{"formula": "BeBaSiSe4", "sg": "No. 40", "xc": "ML-r²SCAN+rVV10", "average lattice thermal conductivity κL at 300 K without isotope scattering (Boltzmann transport equation, r2SCAN) [W/(m K)]": 2.46}
{"formula": "barium gallium telluride BaGa2Te4", "sg": "No. 66", "case": "at a temperature of 300 K", "xc": "ML-r²SCAN+rVV10", "lattice thermal conductivity without isotope scattering [W/(m K)]": 1.84}
{"formula": "Bi4CdAs4S", "sg": "No. 8", "case": "temperature: 300", "xc": "ML-DFT-r2SCAN", "average lattice thermal conductivity κL at 300 K without isotope scattering (Boltzmann transport equation, r2SCAN) [W/(m K)]": 1.65}
{"formula": "Ta3Ca2SbO12", "sg": "No. 100", "case": "at a temperature of 300 K", "xc": "ML-DFT-r2SCAN", "lattice thermal conductivity without isotope scattering [W/(m K)]": 3.4}
{"formula": "LaMg2Si2S7·H2S", "sg": "No. 41", "case": "at a temperature of 300 K", "xc": "ML-DFT-r2SCAN", "lattice thermal conductivity without isotope scattering [W/(m K)]": 1.62}
{"formula": "Sr2Y2O5", "sg": "Ima2", "xc": "ML-DFT-r2SCAN", "average lattice thermal conductivity κL at 300 K without isotope scattering (Boltzmann transport equation, r2SCAN) [W/(m K)]": 2.77}
{"formula": "scandium nitride ScN5", "sg": "No. 11", "case": "at a temperature of 300 K", "xc": "ML-DFT-r2SCAN", "lattice thermal conductivity without isotope scattering [W/(m K)]": 3.5}
{"formula": "potassium indium telluride K5InTe4", "sg": "No. 14", "xc": "ML-r²SCAN+rVV10", "average lattice thermal conductivity κL at 300 K without isotope scattering (Boltzmann transport equation, r2SCAN) [W/(m K)]": 0.33}